Machine-learning estimates, not calculations

SrTl(110)/Cu2HgGeS4(001)
functional: ML-estimated r2SCAN+rVV10
remark: this method failed a lab check: work of separation
work of separation: 1.16 J/m²

Mo(111)/Cr(100)
functional: ML-estimated r2SCAN+rVV10
work of separation: 3.98 J/m²

Fm-3m Ag(100) on I4/mcm Hf2Si(001)
functional: ML-estimated r2SCAN+rVV10
work of separation: 3.3 J/m²

PtTe2(0001)/KAgO(110)
functional: ML-estimated r2SCAN+rVV10
remark: this method failed a lab check: work of separation
work of separation: 0.36 J/m²

Cu(110)/SnNb2O6(100)
functional: ML-estimated r2SCAN+rVV10
remark: this method failed a lab check: work of separation
work of separation: 0.94 J/m²

P213 RhSi(110) on P4/mmm MnIr(101)
functional: ML-estimated r2SCAN+rVV10
work of separation: 3.52 J/m²

SrSb2O6(11-20)/Ge(111)
functional: ML-estimated r2SCAN+rVV10
work of separation: 1.67 J/m²

Cu(100)/ZnV2O6(10-1)
functional: ML-estimated r2SCAN+rVV10
remark: this method failed a lab check: work of separation
work of separation: 1.18 J/m²

P-6m2 LiPd(0001) on Pm-3m LaCd(100)
functional: ML-estimated r2SCAN+rVV10
work of separation: 3.33 J/m²

HfRu(110)/Ag3PS4(100)
functional: ML-estimated r2SCAN+rVV10
remark: this method failed a lab check: work of separation
work of separation: 2.24 J/m²

Dy(10-10)/Sr2Nb5O9(001)
functional: ML-estimated r2SCAN+rVV10
work of separation: 2.67 J/m²

HfB2(10-11)/TiW(100) [bcc (100)]
functional: ML-estimated r2SCAN+rVV10
work of separation: 4.25 J/m²

YSe(100)/LiF(100)
functional: ML-estimated r2SCAN+rVV10
remark: this method failed a lab check: work of separation
work of separation: 0.45 J/m²

ThIr5(0001)/NbRh3(100)
functional: ML-estimated r2SCAN+rVV10
work of separation: 5.72 J/m²

Ti5Si3(10-11)/YB12(110)
functional: ML-estimated r2SCAN+rVV10
work of separation: 4.53 J/m²

TlSbTe2(11-20)/Li2Te(110)
functional: ML-estimated r2SCAN+rVV10
work of separation: 0.48 J/m²

Pnma Ir2Si(010) on Pm-3n W(100)
functional: ML-estimated r2SCAN+rVV10
work of separation: 5.73 J/m²

Ti2AlN(0001)/NiSi2(111)
functional: ML-estimated r2SCAN+rVV10
work of separation: 4.21 J/m²

Cr2AlC(0001)/Cu3Au(111)
functional: ML-estimated r2SCAN+rVV10
work of separation: 3.86 J/m²

YZn(100)/TaC(100)
functional: ML-estimated r2SCAN+rVV10
work of separation: 2.67 J/m²

AlP(111)A/Tm2O2S(0001)
functional: ML-estimated r2SCAN+rVV10
work of separation: 1.96 J/m²

Fm-3m Ag(110) on I4122 CdAs2(100)
functional: ML-estimated r2SCAN+rVV10
remark: this method failed a lab check: work of separation
work of separation: 1.23 J/m²

SiC2N4(100)/YNiBi(110)
functional: ML-estimated r2SCAN+rVV10
work of separation: 1.11 J/m²

Pd2Si(0001)/Ti2AlC(0001)
functional: ML-estimated r2SCAN+rVV10
work of separation: 4.24 J/m²